Surrogate-model predictions

PdSb₂ (100)/YGe (010) stack | surrogate r2SCAN+rVV10 | work of separation 1.7 J m-2
Zr₃Te (101)/Pa (110) stack | surrogate r2SCAN+rVV10 | work of separation 2.85 J m-2
bcc W (110)/Mo₂C (010) stack | surrogate r2SCAN+rVV10 | work of separation 5.42 J m-2
FePt (100)/Cs₂TeCl₆ (100) stack | surrogate r2SCAN+rVV10 (remark: this method failed a lab check: work of separation) | work of separation 0.5 J m-2
Fm-3m Ag(110) on F-43m AlAs(100) | surrogate r2SCAN+rVV10 (remark: this method failed a lab check: work of separation) | work of separation 1.49 J m-2
Be (10-11)/Pt₂Ge₃ (001) stack | surrogate r2SCAN+rVV10 | work of separation 2.44 J m-2
Mg (0001)/NdCd (100) stack | surrogate r2SCAN+rVV10 | work of separation 1.52 J m-2
Pd (100)/VNi₃ (001) stack | surrogate r2SCAN+rVV10 | work of separation 5.18 J m-2
Li₂S (111)/cubic CdS (111)B stack | surrogate r2SCAN+rVV10 | work of separation 0.86 J m-2
Ta₂B (001)/SiS₂ (110) stack | surrogate r2SCAN+rVV10 (remark: this method failed a lab check: work of separation) | work of separation 1.21 J m-2
Cu₃NbS₄ (100)/tetragonal ZrO₂ (001) stack | surrogate r2SCAN+rVV10 | work of separation 0.64 J m-2
AuSn (0001)/Fe₂O₃ (01-12) stack | surrogate r2SCAN+rVV10 (remark: this method failed a lab check: work of separation) | work of separation 1.05 J m-2
Ta (110) on Fe2P-structured Pd₂Si (11−21) | surrogate r2SCAN+rVV10 (remark: this method has passed no lab check, and failed one on pairs that react) | work of separation 4.04 J m-2
RbTbS₂ (10-14)/TiNiSn (110) stack | surrogate r2SCAN+rVV10 | work of separation 1.25 J m-2
P4/mmm PdHg(101) on P63/mmc Nd(0001) | surrogate r2SCAN+rVV10 | work of separation 2.57 J m-2
ZnAl₂O₄ (111)/InF₃ (01-12) stack | surrogate r2SCAN+rVV10 | work of separation 1.26 J m-2
Fm-3m K2Se(111) on P4/nmm TmOI(001) | surrogate r2SCAN+rVV10 | work of separation 0.2 J m-2
WSe₂ (0001)/cubic CuI (111)A stack | surrogate r2SCAN+rVV10 | work of separation 0.2 J m-2
P4/mmm Ca3BN3(110) on Pnma NdBO3(100) | surrogate r2SCAN+rVV10 | work of separation 1.42 J m-2
Cmcm ScGe(111) on P63/mmc V2AlC(0001) | surrogate r2SCAN+rVV10 | work of separation 3.7 J m-2
Nb₃Au (110)/InAs (110) stack | surrogate r2SCAN+rVV10 (remark: this method failed a lab check: work of separation) | work of separation 2.72 J m-2
R-3 ZnTiO3(0001) on F-43m SiC(110) | surrogate r2SCAN+rVV10 | work of separation 2.01 J m-2
P6/mmm SrAg5(0001) on Fm-3m Co2MnGe(110) | surrogate r2SCAN+rVV10 | work of separation 2.37 J m-2
Fm-3m CrN(100) on R-3m CaCN2(01-12) | surrogate r2SCAN+rVV10 | work of separation 0.9 J m-2